Surrogate-model predictions

- cubic PbTiO3(100) covered by tetragonal YB4(110): estimated r²SCAN+rVV10 (remark: this method failed a lab check: work of separation) work of separation 2.77 J/m²
- cubic BaF2(111) covered by rhombohedral YOF(0001): estimated r²SCAN+rVV10 work of separation 0.52 J/m²
- hexagonal MoSe2(0001) covered by rhombohedral RbLaO2(10-14): estimated r²SCAN+rVV10 work of separation 0.43 J/m²
- Fm-3m HoS(100) on Fm-3m NbN(100): estimated r²SCAN+rVV10 work of separation 1.51 J/m²
- Pmc21 AlInN2(010) [wurtzite (10-10)] on P-3m1 Tm2O2S(0001): estimated r²SCAN+rVV10 work of separation 1.49 J/m²
- cubic Ag(110) covered by tetragonal SrGa4(101): estimated r²SCAN+rVV10 work of separation 1.87 J/m²
- cubic NaF(100) covered by tetragonal Ti4O5(100): estimated r²SCAN+rVV10 (remark: this method failed a lab check: work of separation) work of separation 0.71 J/m²
- hexagonal Re(10-11) covered by monoclinic CuAl(11-2): estimated r²SCAN+rVV10 work of separation 4.5 J/m²
- I4/mmm La2BiO2(101) on I41/amd YVO4(100): estimated r²SCAN+rVV10 (remark: this method failed a lab check: work of separation) work of separation 1.03 J/m²
- tetragonal MnGa(001) covered by cubic YB6(111): estimated r²SCAN+rVV10 work of separation 2.81 J/m²
- orthorhombic Ba2In2O5(100) covered by orthorhombic CuSe2(101): estimated r²SCAN+rVV10 (remark: this method failed a lab check: work of separation) work of separation 1.26 J/m²
- hexagonal Sc2O2S(0001) covered by rhombohedral MoS2(0001): estimated r²SCAN+rVV10 work of separation 0.3 J/m²
- Fm-3m InTe(100) on Pnma IrSi(011): estimated r²SCAN+rVV10 work of separation 1.35 J/m²
- cubic CaO(100) covered by tetragonal NbTe4(100): estimated r²SCAN+rVV10 (remark: this method failed a lab check: work of separation) work of separation 0.43 J/m²
- interface between Mo(110) and CuAl2-structured Ni2B(101): estimated r²SCAN+rVV10 (remark: this method has passed no lab check, and failed one on pairs that react) work of separation 4.98 J/m²
- hexagonal Ti3Se4(10-10) covered by monoclinic MoO2(10-1): estimated r²SCAN+rVV10 work of separation 1.83 J/m²
- cubic ZrIr3(100) covered by rhombohedral Pd20Te7(01-12): estimated r²SCAN+rVV10 work of separation 3.77 J/m²
- tetragonal Pr2O2Te(101) covered by tetragonal MnGa(001): estimated r²SCAN+rVV10 (remark: this method failed a lab check: work of separation) work of separation 1.18 J/m²
- tetragonal TaRu(110) covered by tetragonal V3S(110): estimated r²SCAN+rVV10 work of separation 3.78 J/m²
- cubic TiRu(110) covered by hexagonal Pt2B(0001): estimated r²SCAN+rVV10 work of separation 4.71 J/m²
- HfO2(110) [Pca2_1] covered by cubic Mo3Si(100): estimated r²SCAN+rVV10 (remark: this method failed a lab check: work of separation) work of separation 2.48 J/m²
- rhombohedral LiPb(01-12) covered by cubic PtAl(100): estimated r²SCAN+rVV10 work of separation 1.66 J/m²
- interface between Fe(110) and monazite-structured LaPO4(010): estimated r²SCAN+rVV10 (remark: this method failed a lab check: a work of adhesion's change between two substrates) work of separation 0.78 J/m²
- rhombohedral Bi2Se3(0001) covered by cubic C(111): estimated r²SCAN+rVV10 work of separation 0.69 J/m²
- Pm-3m Cu3Au(111) on P6/mmm HfB2(10-11): estimated r²SCAN+rVV10 work of separation 3.21 J/m²
- NiAl(110) on YTaO4(010) (M′-fergusonite structure): estimated r²SCAN+rVV10 (remark: this method failed a lab check: a work of adhesion's change between two substrates) work of separation 0.68 J/m²
- orthorhombic LaInO3(110) covered by rhombohedral Ba3As2O8(0001): estimated r²SCAN+rVV10 work of separation 1.16 J/m²
- orthorhombic Rh2O3(100) covered by cubic KF(100): estimated r²SCAN+rVV10 work of separation 1.39 J/m²
- C2/m CoGe(110) on P6/mmm ScB2(11-20): estimated r²SCAN+rVV10 work of separation 3.85 J/m²
- orthorhombic BiNbO4(110) covered by cubic CdO(100): estimated r²SCAN+rVV10 work of separation 1.05 J/m²
- interface between In(101) and fluorite-structured CdF2(111): estimated r²SCAN+rVV10 (remark: this method failed a lab check: a work of adhesion's change between two substrates) work of separation 0.57 J/m²
- TaN(10-11) [P-6m2] covered by hexagonal WC(10-10): estimated r²SCAN+rVV10 work of separation 5.13 J/m²